Approximate values from a learned model (not first-principles results).

At the ML-DFT (r2SCAN) level, crystalline Ta₃MoN₄ on top of a-HfSiO₄, with 7 interfacial O atoms per nm² (remark: a learned potential made the glass) shows an ideal work of separation with unrelaxed surfaces of 2.73 J/m².